Approximate values from a learned model for materials that may not exist (not calculations).

According to ML-r2SCAN with HSE06's shift, amorphous SiBaMgON (31.3 at.% Si, 7.7 at.% Ba, 6.4 at.% Mg, 10.4 at.% O and 44.2 at.% N) (remark: a learned potential made the glass; this method failed a lab check) has a predicted Tauc gap of 4.14 eV.
At the ML-r2SCAN with HSE06's shift level, amorphous zirconium silicon yttrium oxide (Zr₀.₅₁Si₀.₃₂Y₀.₁₇O₁.₉₁₅) (remark: a learned potential made the glass; this method failed a lab check) shows a predicted Tauc gap of 5.44 eV.
According to ML-r2SCAN with HSE06's shift, amorphous Se-Ag-Ga (15 at.% Ag and 14 at.% Ga, balance Se) (remark: a learned potential made the glass; this method failed a lab check) has a predicted Tauc gap of 0.90 eV.
At the ML-r2SCAN with HSE06's shift level, amorphous Zr53Sr47 oxynitride with 48% N (remark: a learned potential made the glass; this method failed a lab check) shows a predicted Tauc gap of 3.02 eV.